ML estimates for materials that may not exist.

We ran ML-DFT (r2SCAN) on Ba3Rh4In2 (P2) and found that its longitudinal sound speed is 3.37 km/s. We ran ML-DFT (r2SCAN) on Ir2Mo2Al10Mn3Ta3 (P4/mmm) and found that its longitudinal sound speed is 5.63 km/s.